Approximate values from a learned model for possibly hypothetical materials (not simulated directly):

Ta₅AuTe₈ [F4̄3m, no. 216] was studied in ML-DFT-r2SCAN, where its formation energy from the elements equals -0.2 eV per atom.
C15H8O7S [P-1] was studied in ML-DFT-r2SCAN, where its formation energy from the elements equals -0.3 eV per atom.